Estimated by a model fitted to DFT

[ML-estimated r2SCAN+rVV10] I4/mmm TiGa3(112) on Pnma NaMgF3(010) (remark: this method failed a lab check: work of separation): W_sep = 0.76 J/m2
[ML-estimated r2SCAN+rVV10] C15 NdPt2 (110)/fcc Ag (111) junction: W_sep = 2.24 J/m2
[ML-estimated r2SCAN+rVV10] MAX-phase Ti2AlN (0001)/cubic HfN (100) junction: W_sep = 2.83 J/m2
[ML-estimated r2SCAN+rVV10] orthorhombic V6Si5 (110)/monoclinic Pd5B2 (201) junction: W_sep = 3.84 J/m2
[ML-estimated r2SCAN+rVV10] trigonal V6C5 (0001)/orthorhombic ScAlO3 (110) junction (remark: this method failed a lab check: work of separation): W_sep = 2.03 J/m2
[ML-estimated r2SCAN+rVV10] tetragonal SrMoO4 (001)/tetragonal ZnGa2S4 (100) junction: W_sep = 0.32 J/m2
[ML-estimated r2SCAN+rVV10] delafossite PtCoO2 (0001)/trigonal CdAs2O6 (10-10) junction (remark: this method failed a lab check: work of separation): W_sep = 3.37 J/m2
[ML-estimated r2SCAN+rVV10] Heusler Co2FeSi (111)/γ′-Cu3Al (100) junction: W_sep = 3.56 J/m2
[ML-estimated r2SCAN+rVV10] Td-WTe2 (001)/orthorhombic Ag3Sn (100) junction: W_sep = 0.58 J/m2
[ML-estimated r2SCAN+rVV10] rhombohedral Ni3Se2 (01-12)/tetragonal InGaP2 (100) [zincblende (110)] junction (remark: this method failed a lab check: work of separation): W_sep = 1.46 J/m2
[ML-estimated r2SCAN+rVV10] mullite-type Bi2Al4O9 (010)/monoclinic Bi2In4S9 (001) junction: W_sep = 0.4 J/m2
[ML-estimated r2SCAN+rVV10] CrB-type NiB (010)/tetragonal W2B (211) junction: W_sep = 4.19 J/m2
[ML-estimated r2SCAN+rVV10] Fm-3m La(111) on P6/mmm TiB2(10-12): W_sep = 3.52 J/m2
[ML-estimated r2SCAN+rVV10] cubic TiIr3 (100)/cubic HfRu (100) junction: W_sep = 5.96 J/m2
[ML-estimated r2SCAN+rVV10] Pm-3m NiAl(110) on P63/mmc V2AlC(0001): W_sep = 4.45 J/m2
[ML-estimated r2SCAN+rVV10] hcp Er (0001)/trigonal Hf2N2S (0001) junction (remark: this method failed a lab check: work of separation): W_sep = 3.4 J/m2
[ML-estimated r2SCAN+rVV10] hexagonal PtSn (10-11)/orthorhombic Zn2SnO4 (001) [spinel (100)] junction (remark: this method failed a lab check: work of separation): W_sep = 1.64 J/m2
[ML-estimated r2SCAN+rVV10] tetragonal Ta4N5 (001)/cubic Mo3Si (100) junction: W_sep = 3.52 J/m2
[ML-estimated r2SCAN+rVV10] Zr (0001) on top of Ti-terminated PbTiO3 (100) (remark: this method failed a lab check: a work of adhesion's change between two substrates): W_sep = 3.23 J/m2
[ML-estimated r2SCAN+rVV10] R-3m Ge4As2Te7(0001) on Cmcm CaSO4(001): W_sep = 0.25 J/m2
[ML-estimated r2SCAN+rVV10] cubic Rb2Te (111)/orthorhombic KCuO2 (110) junction: W_sep = 0.38 J/m2
[ML-estimated r2SCAN+rVV10] cubic Nb3Al2C (110)/rhombohedral PtTe (0001) junction: W_sep = 1.59 J/m2
[ML-estimated r2SCAN+rVV10] hexagonal Mg (10-11)/rhombohedral MgTiO3 (10-14) junction (remark: this method failed a lab check: work of separation): W_sep = 1.19 J/m2
[ML-estimated r2SCAN+rVV10] Pnma PdSi(011) on Pnnm Ti2Se(010): W_sep = 2.94 J/m2
[ML-estimated r2SCAN+rVV10] cubic Nb3Sn (100)/antiperovskite Ti3InN (100) junction: W_sep = 3.42 J/m2
[ML-estimated r2SCAN+rVV10] C2/c GdNbO4(010) on I4/mmm Bi2O2Te(101): W_sep = 0.38 J/m2
[ML-estimated r2SCAN+rVV10] L12 NbIr3 (111)/α-B6O (0001) junction (remark: this method failed a lab check: work of separation): W_sep = 4.61 J/m2
[ML-estimated r2SCAN+rVV10] WC-type MoP (10-10)/tetragonal CaMoO4 (112) junction (remark: this method failed a lab check: work of separation): W_sep = 0.53 J/m2
[ML-estimated r2SCAN+rVV10] aragonite-type LaBO3 (101)/tetragonal RbAlF4 (001) junction: W_sep = 0.4 J/m2
[ML-estimated r2SCAN+rVV10] trigonal CaO2H2 (0001)/cubic GaP (111)B junction: W_sep = 0.59 J/m2
[ML-estimated r2SCAN+rVV10] cubic NaBr (110)/orthorhombic InS (101) junction: W_sep = 0.34 J/m2
[ML-estimated r2SCAN+rVV10] tetragonal Sn (101)/hexagonal PbI2 (0001) [4H polytype] junction (remark: this method failed a lab check: work of separation): W_sep = 0.25 J/m2